Predictions of a model fitted to DFT for possibly hypothetical materials (not calculations)

When titanium containing dissolved bromine at 900 kelvin is calculated with ML-r²SCAN, the free energy of segregation to grain boundaries is -0.53 eV.